{"formula": "K3PO4", "sg": "P63", "case": "(11-20) surface, from the bulk band edges", "xc": "ML-DFT-HSE06", "IP [eV]": 4.64}
{"formula": "BiAu3F12", "sg": "R-3c", "xc": "ML-DFT-r2SCAN", "electron effective mass m* [m_e]": 2.9}
{"formula": "Mg2ZrZn", "sg": "P4/nbm", "xc": "ML-DFT-r2SCAN", "heat of formation [eV/atom]": -0.08}
{"formula": "Co(0001) on top of HfO2(110) (polar orthorhombic hafnia type)", "xc": "ML-r2SCAN+rVV10 with HSE06 band edges", "electron injection barrier [eV]": 2.76}
{"formula": "C18F12", "sg": "C2/c", "xc": "ML-r2SCAN+rVV10", "estimated band gap [eV]": 3.10}
{"formula": "Pd3Tc on amorphous Al2O3", "xc": "ML-DFT-r2SCAN", "remark": "a learned potential made the glass", "unrelaxed work of adhesion [J m-2]": 1.11}
{"formula": "double perovskite La2NiOsO6", "xc": "ML-DFT-HSE06", "estimated band gap [eV]": 1.63}
{"formula": "KNbxSb1−xO3 (x = 0.5)/AgTaxNb1−xO3 (x = 0.5) interface on a (001) PbHfO3 substrate", "xc": "an ML model of a dielectric-dependent hybrid + spin-orbit coupling", "remark": "this method failed a lab check", "conduction band offset ΔEc (positive if lower in the first layer) [eV]": -0.52}